Estimates, from a fitted model

# ML-estimated fundamental gap [eV]
K2CuBiS3 [P21/c]: 1.3
ZnS₀.₉₅Te₀.₀₅: 3.4
Y₂₁Cs₆BrO₃₄: 5.4
LiH₃SiO₄: 7.6
Yb0.8Y0.2ClO: 4.9
InP₀.₉₆As₀.₀₄: 1.3
Lu₂Ni₃Te₃Pb₆O₂₁: 2.6
OsS₁.₉₆O₀.₀₄: 2.0
CrY₂O₆: 2.3
SiPbS₃: 2.6
PdHo₂S₅: 1.2
Pb₂KBr₅: 3.5
NaAsPS₆: 2.6
CsPrBaTe3: 2.2
Mg₃DySb₃ [No. 194]: 0.58
Al1.2Ga0.8O3: 6.7
Ni₀.₉₉₅Ga₀.₀₀₅O: 3.8
K2NaCrI6: 1.4
Cr₂BaSe₄: 1.1
NiBr₀.₀₂Cl₀.₉₈: 1.7
Cs₂SeBr₆ (cesium hexabromoselenate(IV)): 2.2
Tl3Sb6S10I: 1.6
Be2C3S3N3O5: 4.0
AgGe4PSe7S: 1.7
Rb0.85Li0.15CuZrO3: 2.9
AgO₇S₂Ta: 3.6
Te2FeF: 0.67
Cd0.96Cu0.04Te: 1.5
SrMgSnS4: 2.6
Zn0.94Cd0.06GeP2: 2.0
WGa₆Sr₄O₁₆: 4.5
SnGa₂Li₂S₆: 3.1